Machine-learning estimates for known or invented materials (not calculations)

formula  symmetry  theory  high-frequency relative permittivity
RuSr23Ba8O32  Pmmm, No. 47  ML-DFT-HSE06  3.55